Machine-learning estimates, not calculations

Within ML-predicted hybrid DFT (HSE06), the Si–Sn complex (SiO–SnIn) in cubic In2O3 is found to have a pairing energy for neutral defects (energy released on pairing) of 1.11 eV.

Within ML-estimated hybrid DFT (HSE06), the Al–Na complex (AlB–NaB) in hexagonal BN is found to have a pairing energy for Al(B)⁰ + Na(B)⁰ + h⁺ -> (Al(B)-Na(B))⁺ (energy released on pairing) of 1.43 eV.

Within ML-hybrid DFT (HSE06), the Fe–Ni complex (Fe(Ti)–Ni(i)) in anatase TiO2 in #141 is found to have a pairing energy for Fe(Ti)²⁻ + Ni(i)⁰ -> (Fe(Ti)-Ni(i))²⁻ (energy released on pairing) of 0.48 eV.

The Ge–C complex (Ge(Si)–C(i)) in Si2N2O in #36 was studied in estimated hybrid DFT (HSE06) (remark: shallow levels aren't counted), where its charge-state transition level (2-/4-) referenced to the VBM equals 6.42 eV.